Estimated by a model fitted to DFT

formula; method; remark; work of separation [J/m²]
film of monoclinic Nb2Se(001) on rutile IrO2(101); ML-r2SCAN+rVV10; -; 2.32
P42/mnm MgF2(100) on F-43m AgI(100); ML-r2SCAN+rVV10; -; 0.27
film of cubic PdCu3(100) on monoclinic Sr2B2O5(001); ML-r2SCAN+rVV10; this method failed a lab check: work of separation; 0.94
film of tetragonal Ba2Nb5O9(001) on orthorhombic SiSe2(110); ML-r2SCAN+rVV10; this method failed a lab check: work of separation; 0.68
P4/mmm NbRu(101) on P4/mbm Nb3Si2(110); ML-r2SCAN+rVV10; -; 4.52
film of cubic LiI(110) on tetragonal AuI(001); ML-r2SCAN+rVV10; -; 0.16
film of orthorhombic InVO4(001) on chalcopyrite-type CuPN2(110); ML-r2SCAN+rVV10; -; 2.19
film of tetragonal RbAlF4(001) on rhombohedral BaSnF6(10-10); ML-r2SCAN+rVV10; -; 0.19